compound; functional; free energy of segregation to grain boundaries [eV]
scandium in ruthenium at 400 K; ML-r²SCAN; -0.62
Sn in hcp Co at 750 K; ML-r²SCAN; -0.56
manganese in nickel at 550 K; ML-r²SCAN; -0.21
hydrogen in iridium at 500 K; ML-r²SCAN; -0.59
Na in Ti at 550 K; ML-r²SCAN; -0.27
barium in titanium at 700 K; ML-r²SCAN; -0.60
rhenium in copper at 500 K; ML-r²SCAN; -0.26
Br in Cu at 550 K; ML-r²SCAN; -1.14
iodine in rhodium at 550 K; ML-r²SCAN; -1.33
barium in ruthenium at 500 K; ML-r²SCAN; -1.94
ruthenium in cobalt at 900 K; ML-r²SCAN; -0.23
tin in palladium at 900 K; ML-r²SCAN; -0.22
Sb in Cu at 800 K; ML-r²SCAN; -0.71
fluorine in iridium at 650 K; ML-r²SCAN; -1.52
rhodium in copper at 550 K; ML-r²SCAN; -0.13
zinc in tungsten at 600 K; ML-r²SCAN; -0.91
Te in Ni at 700 K; ML-r²SCAN; -0.92
platinum in aluminum at 800 K; ML-r²SCAN; -0.56
sulfur in ruthenium at 800 K; ML-r²SCAN; -1.63
Re in W at 600 K; ML-r²SCAN; -0.57
tungsten in tantalum at 650 K; ML-r²SCAN; -0.13
Tc in Pt at 500 K; ML-r²SCAN; 0.01
bismuth in cobalt at 800 K; ML-r²SCAN; -1.05
phosphorus in molybdenum at 550 K; ML-r²SCAN; -1.82